Pd₅B₂(100) on Sr₂Si(100)
functional: ML-r2SCAN+rVV10 with HSE06 band edges
remark: this method failed a lab check
electron barrier: 0.43 eV

1L-InSe contacted by NbN(100)
functional: ML-r2SCAN+rVV10
unrelaxed work of separation: 1.52 J/m²

BN (space group P63/mmc), Be on B's site
functional: ML-r2SCAN+rVV10 with HSE06 band edges
remark: further charges may be stable
transition level above valence band (0/-1): 1.07 eV

Ag2Bi4O6(CO3) (space group Fmm2)
functional: ML-r²SCAN
estimated band gap: 1.55 eV

P-3m1 La2O3(0001) on Imma Zn2SnO4(010) [spinel (110)], fit 2
functional: ML-r2SCAN+rVV10 with HSE06 band edges
valence offset (film less substrate): -0.12 eV

amorphous As34Te66
functional: ML-r2SCAN+D3
remark: a learned potential made the glass
estimated gap without tail states: 0.94 eV

GeSe glass (atomic ratio Ge:Se = 67:33)
functional: ML-r2SCAN with HSE06's shift
remark: a learned potential made the glass; this method failed a lab check
estimated Tauc gap: 0.51 eV

MgV10Cu7 (space group Amm2), (031) surface
functional: ML-r²SCAN
work function: 4.09 eV

Ba9NbAgSn2GeAu4 (space group P2/m)
functional: ML-r²SCAN
shear modulus: 13.7 GPa

PtRu (space group R3̄m, no. 166), Ru–Pt exchange defect, charge: 0
functional: ML-r²SCAN
energy to exchange two nearby atoms: 0.13 eV

Fm-3m MgSe(100) on Pnma YFeO3(001)
functional: ML-r2SCAN+rVV10 with HSE06 band edges
valence offset (film less substrate): 1.46 eV

Ca₃P₄ (space group P1̄, no. 2)
functional: ML-r²SCAN
electronic permittivity: 9.0

CoTc₂TiV₂(010) surface (space group Cmmm, no. 65)
functional: ML-r²SCAN
surface energy: 2.76 J/m²

GdS₃Ti(121) surface (space group Pnma, no. 62)
functional: an ML model of the study of adsorption in HSE06 (starting from r2SCAN's structures)
adsorption energy of H2O by HSE06: -1.04 eV

GaSb/InAlAs (In fraction 0.5) heterojunction, (001) orientation, at the in-plane lattice constant of In₀.₃₇₅Al₀.₆₂₅As
functional: ML-HSE06 + spin-orbit coupling
remark: this method failed a lab check
electron barrier from the first layer into the second: -0.32 eV

O₆V₂Zr(010) surface (space group P1̄, no. 2)
functional: ML-r²SCAN
surface energy: 0.79 J/m²

Ba₂LiMg₄Mo₂O₂₄P₄Tl (space group C2/m, no. 12)
functional: ML-r2SCAN+rVV10
estimated band gap: 2.92 eV

Gd₃O₇Sb (space group Cmcm, no. 63)
functional: ML-r²SCAN
electronic permittivity: 4.14

Cl₃O₆WY₃(213̄0) surface (space group P6₃/m, no. 176)
functional: ML-r2SCAN+rVV10
surface energy: 0.83 J/m²

β-Al0.25In0.25Ga1.5O3/β-AlGaO3 on β-Al1.5In0.5O3(010)
functional: an ML model of a dielectric-dependent hybrid + spin-orbit coupling
remark: this method failed a lab check
hole barrier from the first layer into the second: 0.03 eV

LaAlO3/Sr0.5Ca0.5Sn0.25Ti0.75O3 on La0.5Y0.5ScO3(001)
functional: an ML model of a dielectric-dependent hybrid + spin-orbit coupling
remark: this method failed a lab check
electron barrier from the first layer into the second: -1.44 eV

AsS₃Sb (space group Pnma, no. 62)
functional: ML-r2SCAN+rVV10
remark: without LO-TO splitting
highest zone-center phonon frequency: 358 cm⁻¹

Cs2SnTe2Se (space group Pc)
functional: ML-HSE
estimated band gap: 2.18 eV

glassy CoAlB (atomic ratio Co:Al:B = 79:8:13)
functional: ML-r²SCAN
remark: a learned potential made the glass
formation energy: 0.01 eV/atom